These calculated values have been blurred a little, so none is exact.

Property: segregation energy (from the interior of Si); system: interstitial oxygen at the interface of GaP grown on (001)-oriented silicon (1.69×10¹⁴ atoms/cm²); approximate hybrid DFT (HSE06) value: -0.2 eV.
Estimated transition level above valence band (+1/0) for P_Si–Sb_Si in c-Si (approximate hybrid DFT (HSE06)): about 0.64 eV.
The approximate DFT (r2SCAN) number for the lowest energy found relative to the nearest pair (charge -3, 4.37 Å apart) of F on O's site next to a vacancy of Zr in ZrSiO4 (I41/amd) is 1.4 eV.
Going by approximate hybrid DFT (HSE06), the shift of the band offsets (Al0.25Ga0.75As less GaAs) for Sc_Al or Sc_Ga at the Al0.25Ga0.75As/GaAs(001) interface (1.56×10¹⁴ atoms/cm²) should be 0.02 eV.
Here the conduction band offset (Si0.5Ge0.5 less Si) for the Si0.5Ge0.5/Si(001) heterointerface (remark: the alloy is an ordered stand-in) is given by approximate DFT (r2SCAN) as 0.05 eV.
Within the approximate DFT (r2SCAN) approximation, the transition level above valence band (0/-2) for Mg_Hf–S_O in monoclinic HfO2 (P21/c, monoclinic) takes the value about 1.8 eV.
This section concerns the point defect N_i in wurtzite GaN, whose transition level below conduction band (0/-1) in approximate hybrid DFT (HSE06) is about 0.4 eV.
For the shift of the band offsets (Si0.75Ge0.25 less Si) for a substitutional C impurity (Ge or Si site) at the Si0.75Ge0.25-on-Si(110) interface (1.19×10¹⁴ atoms/cm²) (remark: the alloy is an ordered stand-in), the approximate DFT (r2SCAN) value is about -0.02 eV.
We consider B on Ge's site next to a vacancy of Si in zinc-blende SiGe (F-43m, an ordered alloy), for which the approximate hybrid DFT (HSE06) binding energy (positive if they attract) (between neutral defects) is 0.2 eV.
In the case of Mg_Hf–Ta_Hf in HfZrO4 (Pc, monoclinic, ordered alloy structure) (remark: some electrons of Mg_Hf–Ta_Hf(-5) may be the host's own; Mg_Hf–Ta_Hf(-5) may not be converged), the metastable transition level below conduction band (-4/-5) from approximate hybrid DFT (HSE06) is about 0.1 eV.
